Estimates, from a fitted model

Columns: ML-estimated band gap [eV]; ML-estimated Debye θ [K]; ML-estimated average volume per atom [Å³]; ML-estimated bulk modulus B [GPa]; ML-estimated heat of formation [eV/atom]
Al2W(BaO2)6, 3.81, 320, 16.23, 90, -3.13
SrZnAs1.92P0.08O7 (P21/c), 4.49, 372, 13.37, 71, -2.03
KDyPd6O8, 0.28, 370, 12.32, 180, -1.26
potassium cadmium iodide K2Cd3I8, 3.15, 109, 39.9, 13, -0.99
BaMgB2O5, 5.87, 374, 12.34, 70, -3.02
Al2SiPbSe6, 2.29, 202, 25.4, 33, -0.79
silver indium tin oxide AgIn0.99Sn0.01O2, 2.61, 291, 14.62, 130, -1.25
La4Si3S6O6 (R-3), 4.17, 335, 18.50, 73, -2.75
P2S3, 3.11, 226, 23.1, 14, -0.25
As2Mn2O5, 3.36, 337, 14.02, 64, -1.71
potassium niobium chloride KNbCl6, 2.82, 167, 27.8, 12, -1.65
Cd6GeS5, 1.84, 211, 24.1, 53, -0.62
barium rubidium cadmium antimonide BaRb2CdSb2, 0.66, 160, 38.1, 22, -0.70
C12Cs0.63FH6.37O3 (P-1), 2.31, 271, 11.18, 13, -0.29
KSbSe2O7 (Cmc21), 4.27, 280, 15.50, 29, -1.36
TaCd3In2AgS9, 1.86, 220, 23.0, 56, -0.74
Bi6S2O15 (Ccc2), 3.35, 252, 14.61, 61, -1.43
ZrS1.84Se0.16 (P-3m1), 1.59, 272, 22.8, 39, -1.75
hafnium gallium selenide Hf4GaSe8, 0.78, 211, 24.0, 63, -1.37
calcium zirconium nitride Ca4ZrN4, 2.07, 469, 16.76, 100, -1.31
SrSc4CuSe3S3, 1.18, 312, 20.8, 70, -1.84
barium yttrium iron nitride Ba3YFeN4, 0.66, 261, 20.5, 62, -1.02
potassium yttrium silver sulfide KY2AgS4, 2.48, 275, 23.7, 58, -1.86
Li0.9Ag0.1Cu3TiTe4 (P-43m), 1.28, 199, 24.8, 37, -0.50
Al4.8Ga0.2As4P, 2.20, 400, 22.1, 76, -0.62
BaZnGe0.8Sn0.2Se4, 2.38, 202, 28.6, 31, -1.11
NiS0.98O0.02, 0.29, 377, 13.81, 110, -0.52
SbY4GaSe9, 1.44, 241, 24.6, 57, -1.56
Ca1.2Eu2.8P2Te (I-42d), 1.14, 239, 29.5, 47, -1.57
Cd3Sb1.66P0.34 (P42/nmc), 0.16, 159, 28.0, 48, -0.10
CuAsPb0.98Zn0.02S3, 1.60, 206, 22.6, 34, -0.34
La2TbCuS5, 1.79, 298, 21.7, 78, -2.07